A fitted model's guesses for materials that may not exist.

With ML-r2SCAN+rVV10, we obtain for the (0001) surface plane of trigonal As2CsSSe6 (P312) an ionization energy of 4.34 eV.
Calculations on the (010) surface plane of monoclinic BLaMoO6 (P2_1/c) with ML-r2SCAN yield an ionization energy of 7.70 eV.
With ML-r2SCAN+rVV10, we obtain for the (100) surface plane of cubic potassium hexafluorophosphate (KPF6) (Fm-3m) an ionization energy of 9.38 eV.
With ML-r2SCAN, we obtain for the (01-15) surface plane of rhombohedral Al2O6SnSr (R32) an ionization energy of 6.20 eV.
With ML-r2SCAN+U, we obtain for the (110) surface plane of cubic MnO8RuSr4 (I-43m) an ionization energy of 3.49 eV.
Calculations on the (01-12) surface plane of rhombohedral Lu3O6Sc (R-3) with ML-r2SCAN yield an ionization energy of 5.02 eV.
Calculations on the (110) surface plane of orthorhombic BaO7Te2Zr (Ama2) with ML-r2SCAN yield an ionization energy of 6.00 eV.
With ML-r2SCAN, we obtain for the (100) surface plane of orthorhombic CdHg2SeTe2 (Cmc2_1) an ionization energy of 5.40 eV.
Calculations on the (20-1) surface plane of monoclinic nickel pyroarsenate (Ni2As2O7) (C2/m) with ML-r2SCAN yield an ionization energy of 7.62 eV.
With ML-r2SCAN+rVV10, we obtain for the (100) surface plane of tetragonal GeHgRb2Te4 (I-42m) an ionization energy of 5.29 eV.
With ML-r2SCAN+D4, we obtain for the (10-11) surface plane of rhombohedral Ba3O6RuY (R-3c) an ionization energy of 2.04 eV.
Calculations on the (120) surface of HfVO4F (P4/n) with ML-r2SCAN+rVV10 yield an ionization energy of 8.34 eV.
With ML-r2SCAN+rVV10, we obtain for the (0001) surface plane of hexagonal La2Mg2Si2Te (P6_3/mmc) an ionization energy of 3.50 eV.
Calculations on the (101) surface of C14H8O2 (P2/m) with ML-r2SCAN yield an ionization energy of 5.59 eV.
Calculations on the (0001) surface plane of trigonal FeGaO6Te (P-31c) with ML-r2SCAN yield an ionization energy of 8.14 eV.
Calculations on the (100) surface of BaPbNi2O4 (P4/mmm) with ML-r2SCAN yield an ionization energy of 4.05 eV.